A fitted model's guesses for materials that may not exist (not calculations).

With ML-r2SCAN meta-GGA, we obtain for a (110)-oriented surface of Ba4O8RhTa in Cmmm (from the bulk band edges) an E_vac − E_VBM of 2.70 eV.
With ML-r2SCAN+rVV10 with HSE06 band edges, we obtain for NaBr (100) grown on AgBr (100), fit 2 a valence band offset ΔEv (positive if lower in AgBr) of -1.53 eV.
With ML-r2SCAN with HSE06 band edges, we obtain for Tl vacancy in TlPt2Se3 in P-3m1 (remark: further charges may be stable) a (1−/0) level relative to the valence band maximum of 0.00 eV.
With ML-r2SCAN+rVV10 with HSE06 band edges, we obtain for P-3m1 MgBr2(0001) on P63/m Ca5P3O12F(11-20) a valence band offset ΔEv (positive if lower in Ca5P3O12F) of -0.71 eV.
With ML-HSE06 + spin-orbit coupling, we obtain for the junction between InxGa1−xAs (x = 0.625) and In0.4375Al0.5Ga0.0625As (substrate: GaSb(001)) (remark: this method failed a lab check) a valence band offset ΔEv (positive if lower in In0.4375Al0.5Ga0.0625As) of 0.20 eV.
Calculations on the neutral C vacancy in CHg2Ta3 in P4132 (under carbon-rich conditions) with ML-r2SCAN meta-GGA yield an energy of formation of 2.10 eV.
Calculations on a (001)-oriented surface of Mo3N4Ta3 in P4mm with ML-RPBE yield a RPBE-calculated carbon adsorption energy ΔE_C* of 3.08 eV.
Calculations on MgSe8Ti4 in C2/m with ML-r2SCAN meta-GGA yield a shear modulus μ of 30.8 GPa.
With ML-DD-RSH-CAM, we obtain for Sb at the Se position in AlIrSe3 in R3m (remark: further charges may be stable) a (1−/0) level relative to the valence band maximum of 0.43 eV.
Calculations on a film of Cu3Au (111) on Y2SiO5 (001) (X2 oxyorthosilicate structure) with ML-r2SCAN+rVV10 with HSE06 band edges yield an n-type Schottky barrier height of 3.54 eV.
Calculations on F7Pu2Rb in Cmmm with ML-r2SCAN meta-GGA yield an optical dielectric constant of 2.49.
With ML-r2SCAN meta-GGA, we obtain for GeO7PbY2 in P-1 an enthalpy of formation of -2.60 eV per atom.
Calculations on Co4SiO8 in F-43m (at 300 K) with ML-r2SCAN meta-GGA yield a kL (no isotope scattering) of 56 W/m-K.
With ML-r2SCAN+rVV10, we obtain for monolayer GeS on NiTe2 an unrelaxed work of adhesion of 0.36 J/m2.
With ML-r2SCAN+rVV10, we obtain for Bi2HgSn in I-42d a plasma frequency of 1.22 eV.
With ML-RPBE, we obtain for a (11-20)-oriented surface of GaSb3Te6 in R3m a RPBE-calculated hydrogen adsorption energy ΔE_H* of 0.40 eV.